Machine-learning estimates, not calculations

estimated r²SCAN+rVV10 run on PdSi (011) on top of K3As (10-10) (remark: this method failed a lab check: work of separation) finished: work of separation W_sep = 1.15 J/m²
estimated r²SCAN+rVV10 run on NiSi3P4 (102) on top of tetragonal HfO2 (100) finished: work of separation W_sep = 1.73 J/m²
estimated r²SCAN+rVV10 run on Pd (111)/Bi2O3 (−101) (bismite type) (remark: this method failed a lab check: a work of adhesion's change between two substrates) finished: work of separation W_sep = 1.2 J/m²
estimated r²SCAN+rVV10 run on V6Si5 (011) on top of PtSi (101) finished: work of separation W_sep = 3.29 J/m²
estimated r²SCAN+rVV10 run on Ba2Nb5O9 (001) on top of CrSi2 (10-10) (remark: this method failed a lab check: work of separation) finished: work of separation W_sep = 2.03 J/m²
estimated r²SCAN+rVV10 run on P-6m2 TaN(10-10) on F-43m CuBr(110) (remark: this method failed a lab check: work of separation) finished: work of separation W_sep = 0.52 J/m²
estimated r²SCAN+rVV10 run on TaN (10-10) (P-62m) on top of InGaP2 (100) [zincblende (110)] (remark: this method failed a lab check: work of separation) finished: work of separation W_sep = 2.09 J/m²
estimated r²SCAN+rVV10 run on Mo2C (101) on top of K2PtS2 (011) (remark: this method failed a lab check: work of separation) finished: work of separation W_sep = 1.18 J/m²
estimated r²SCAN+rVV10 run on ZrW2 (110) on top of NdTe (100) finished: work of separation W_sep = 2.32 J/m²
estimated r²SCAN+rVV10 run on YbPd (110) on top of NiSb2 (101) finished: work of separation W_sep = 1.9 J/m²
estimated r²SCAN+rVV10 run on ZrTe5 (010) on top of La2O2Te (101) (remark: this method failed a lab check: work of separation) finished: work of separation W_sep = 0.43 J/m²
estimated r²SCAN+rVV10 run on YH2 (110) on top of TiRu (110) finished: work of separation W_sep = 2.17 J/m²
estimated r²SCAN+rVV10 run on TaNi2 (001) on top of hexagonal CdS (11-20) (remark: this method failed a lab check: work of separation) finished: work of separation W_sep = 2.09 J/m²
estimated r²SCAN+rVV10 run on Ce (111)/BaO-ended BaSnO3 (001) (cubic perovskite type) (remark: this method failed a lab check: a work of adhesion's change between two substrates) finished: work of separation W_sep = 1.48 J/m²
estimated r²SCAN+rVV10 run on P6/mmm MgB2(10-11) on Im-3m Na(110) finished: work of separation W_sep = 1.07 J/m²
estimated r²SCAN+rVV10 run on Pm-3m ScPt3(111) on P63/mmc Zr(0001) finished: work of separation W_sep = 4.69 J/m²